Rough figures, taken from calculations and perturbed at random

With approximate HSE06, we obtain for a Sr atom occupying a Hf site paired with a Zr_Hf substitution in monoclinic HfO2 (P21/c) (remark: the host may rearrange around Sr_Hf–Zr_Hf(+2); the host may rearrange around Sr_Hf(+2)) a Fermi-level-dependent binding energy at the host's own trapped hole's level of -0.21 eV. With approximate HSE06, we obtain for a complex of Mg replacing an Al atom and a vacancy on the Al site in theta-Al2O3 (remark: Mg_Al–v_Al can rearrange into a lower defect) an association energy for Mg_Al(-1) + v_Al(0) → Mg_Al–v_Al(-1) of 0.25 eV.